Machine-learning estimates, not calculations

beta-Si3N4, Be on Si's site next to interstitial Si
functional: estimated HSE06
remark: shallow levels aren't counted
transition level above valence band (+2/+1): 0.77 eV

zinc-blende InP (F-43m), Ga at a site normally held by P immediately neighbouring the C_i defect
functional: estimated HSE06
remark: shallow levels aren't counted
transition level above valence band (+2/+1): 0.35 eV

β-Ga2O3, As_Ga substitution next to a Mn atom at an interstitial site
functional: estimated HSE06
remark: shallow levels aren't counted
ε(+2/+1) − E_V: 2.43 eV

monoclinic HfO2 (P21/c), complex of lutetium in place of one hafnium atom and sodium on the hafnium site
functional: ML-HSE06
remark: shallow levels aren't counted
(0/-1) level measured from the valence band maximum: 0.87 eV

diamond, nearest-neighbor pair of interstitial C and substitutional Pt on the C sublattice
functional: ML-HSE06
remark: shallow levels aren't counted
transition level above valence band (+1/0): 1.18 eV

fluorite CaF2, W_Ca substitutional defect in the first coordination shell of a single H interstitial
functional: ML-predicted HSE06
remark: shallow levels aren't counted
transition level above valence band (-1/-2): 8.75 eV

4H-carborundum, vanadium on the Si site complexed with an interstitial Be atom
functional: surrogate HSE
remark: shallow levels aren't counted
(+3/+2) CTL above the VBM: 0.07 eV

2H-WSe2 (P63/mmc), complex of substitutional Ni on the W sublattice and substitutional Si on the W sublattice
functional: ML-HSE06
remark: shallow levels aren't counted
-1/-2 level, VBM-referenced: 0.79 eV

B1 MgO, As_Mg-La_Mg complex
functional: ML-estimated HSE06
remark: shallow levels aren't counted
0/-1 level relative to the VBM: 6.16 eV

bixbyite Sc2O3, Ca on Sc's site next to Fe on Sc's site
functional: estimated HSE06
remark: shallow levels aren't counted
-2/-3 charge-state transition energy above the VBM: 5.67 eV

silicon, nearest-neighbor pair of a silicon interstitial and a Na_i interstitial
functional: ML-predicted HSE06
remark: shallow levels aren't counted
energy of the +1/0 transition above the valence band top: 0.64 eV

sinoite (Si2N2O), titanium in place of one silicon atom next to interstitial beryllium
functional: estimated HSE06
remark: shallow levels aren't counted
energy of the +2/+1 transition above the valence band top: 2.63 eV

wurtzite GaN, interstitial C atom adjacent to Al on the Ga sublattice
functional: ML-HSE06
remark: shallow levels aren't counted
position of the 0/-1 level above the VBM: 2.93 eV

α-quartz SiO2, nearest-neighbor pair of an O vacancy and substitutional Sn on the Si sublattice
functional: surrogate HSE06
remark: shallow levels aren't counted
-1/-2 thermodynamic level (from VBM): 7.49 eV

bixbyite In2O3 (Ia-3), Cl on O's site next to interstitial Cu
functional: surrogate HSE06
remark: shallow levels aren't counted
transition level for +3/+2 relative to the VBM: 1.02 eV

zinc-blende GaSb (F-43m), Br_Sb-Ca_Ga complex
functional: ML-estimated HSE06
remark: shallow levels aren't counted
ε(0/-1) above the valence band maximum: 0.63 eV

α-Al2O3, Se_O-C_i pair
functional: estimated HSE06
remark: shallow levels aren't counted
thermodynamic +1/0 level above the valence band: 3.94 eV

InGaZnO4 (P2/m), Al at a site normally held by In in the first coordination shell of a single Al atom replacing In, an ordered alloy
functional: estimated HSE06
remark: shallow levels aren't counted
energy of the +1/0 transition above the valence band top: 0.27 eV

cubic GaP, Zn_Ga substitution beside carbon replacing a phosphorus atom
functional: ML-HSE06
remark: shallow levels aren't counted
location of ε(-1/-2) above the valence band edge: 0.34 eV

h-BN (P63/mmc), single I atom replacing N paired with O on the N sublattice at nearest-neighbour distance
functional: ML-HSE06
remark: shallow levels aren't counted
+1/0 level, VBM-referenced: 4.56 eV

monoclinic ZrO2, Na_Zr-Ni_i complex
functional: estimated HSE06
remark: shallow levels aren't counted
position of the +2/+1 level above the VBM: 0.94 eV

SiGe, ordered as zinc blende (the real alloy is random), Sn substituting for Ge and a vacancy on the Ge sublattice on neighbouring sites
functional: ML-HSE06
remark: shallow levels aren't counted
position of the 0/-1 level above the VBM: 0.54 eV

Cu2O (Pn-3m), Ga on O's site next to interstitial vanadium (V, which isn't a vacancy)
functional: ML-hybrid DFT (HSE06)
remark: shallow levels aren't counted
charge-state transition level (3+/+) referenced to the VBM: 0.07 eV

zinc-blende CdTe, substitutional Ca on the Cd site and substitutional C on the Te site on neighbouring sites
functional: estimated HSE06
remark: shallow levels aren't counted
energy of the 0/-2 transition above the valence band top: 0.56 eV